Values estimated by a neural network for real and hypothetical materials.

compound & symmetry & theory & minimum unscreened plasma frequency [eV] \\
\hline
Ni-Zr-Ru compound NiZr4Ru & C2/m & ML-r2SCAN & 2.95 \\
AuAg2 & P6/mmm & ML-r2SCAN & 7.86 \\
PtZn8Au2 & C2/m & ML-r2SCAN & 6.20 \\
Ba2Bi3Sn5 & C2/c & ML-r2SCAN & 2.31 \\